These calculated values have been blurred a little, so none is exact.

Question: For a native gallium interstitial complexed with nitrogen-site arsenic in wurtzite GaN, what is the association energy (energy released on pairing) for Fermi energy at the valence band edge in approximate HSE06? Answer: 0.3 eV.
In the case of a film of BaNiF6(11-20) [R-3m] on BaAu2P4(001) [Fddd], the valence band offset of BaNiF6 with respect to BaAu2P4 from approximate r²SCAN+rVV10 with HSE06 band edges is about -3.2 eV.
Here the impurity segregation energy from the bulk for Si0.5Ge0.5 contacted by an amorphous Ti0.33(Si,Ge)0.67 film incorporating boron on silicon site 7 (adjacent to 4 Ti, 2 Ge and 2 Si, sample 4) is given by approximate r²SCAN (VASP, relaxed) as -0.25 eV.
Here the transition level ε(2-/4-) measured from the VBM for Ti on Hf's site next to a vacancy of Hf in monoclinic HfO2 (P21/c) (remark: the host may rearrange around Ti_Hf–v_Hf(-2); Ti_Hf–v_Hf(-4) may not be converged; Ti_Hf–v_Hf can rearrange into a lower defect) is given by approximate HSE06 as about 2.45 eV.
Entry for hafnium-site zirconium complexed with hafnium-site silicon in monoclinic HfO2: approximate PBE0 transition level ε(+/0) measured from the VBM = about 1.03 eV.
The short answer is that the approximate r²SCAN ΔE_seg (bulk Ge → interface) for O as an interstitial at the interface of GaAs on Ge(110) (1.46×10¹⁴ per cm²) is -0.28 eV.
Applied to the oxygen vacancy complexed with zirconium-site yttrium in HfZrO4 (hafnium zirconium oxide) (Pc, ordered alloy), approximate HSE06 gives the metastable transition level ε(2-/3-) measured down from the CBM as 0.7 eV.
Approximate HSE06 | S migration by the vacancy mechanism in BeO (P63mc, wurtzite, on O's site, paired with a vacancy of O, charge 0) (remark: At the highest saddle the closed shell isn't the lowest electronic state) | energy of the highest-lying transition state in which the impurity atom moves | about 4.49 eV
The approximate HSE06 + SOC number for the valence band offset of Hg0.0625Zn0.9375Se with respect to GaAs of the HgxZn1−xSe (x = 0.0625)/GaAs heterojunction, strained to GaAs (110) is about -0.9 eV.
Next is N in place of As or P at the interface of In0.5Al0.5As on InP(001) (0.72×10¹⁴ per cm²), where approximate r²SCAN puts the band offset shift (In0.5Al0.5As − InP) at 0.02 eV.
Here the energy of segregation per defect for a Σ11(113) grain boundary in Cu with S for its roomy atom is given by approximate r²SCAN (Ansatz, on a learned potential's structure, mesh ang: 32) as about -0.07 eV.
Q: What is the approximate r²SCAN relative energy of the most stable configuration found at 4.52 Å separation (q = +1, closest pair set to zero) for a tellurium substitutional complexed with a gallium substitutional in diamond cubic Si (Fd-3m)? A: about 0.59 eV.
For reference, the approximate r²SCAN energy of the highest-lying transition state in which the impurity atom moves for V_In-mediated Sc_In diffusion in bixbyite In2O3 (Ia-3, triply negative) is about 2.14 eV.
The migration barrier for 3D diffusion obtained with approximate r²SCAN for V_O-mediated N_O diffusion in bixbyite O3Y2 (Ia-3, singly positive) is 1.04 eV.
Using approximate r²SCAN with HSE06 band edges, we find that the hole injection barrier for Ni2P on 4H-SiC(000-1) (remark: this method failed its lab check) is about 0.63 eV.
When the AlAs/GaAs(001) heterojunction with an interfacial F interstitial (1.56×10¹⁴ cm⁻²) is treated with approximate HSE06, the energy of partitioning from GaAs into AlAs is about -0.75 eV.
